This document contains no calculations or measurements, only machine-learned estimates of what each named method would give. Some random noise has been added.

Using surrogate HSE06, we find that the pairing energy (isolated neutral defects minus neutral pair, positive if bound) for the nearest-neighbour pair of a vacancy on the Zn sublattice and the Fe interstitial in wurtzite ZnO is 6.00 eV.
The value we adopt for the surrogate r2SCAN minimum segregation energy (interface minus semiconductor interior, at the most favourable site) of one Mn atom in an interstitial position sitting between the Zn film and the Si(110) surface (remark: an idealized interface) is -1.48 eV.
As for a single Na atom replacing In directly beside substitutional C on the P site in InP, the pair stabilization energy (energy saved by combining two neutral defects into a neutral complex) with surrogate HSE06 comes out at 0.4 eV.
Density functional theory with surrogate HSE06 puts the neutral-pair binding energy for the Hf_Si substitutional defect as a nearest neighbour of Hf at an interstitial site in SiGe at about 1.6 eV.
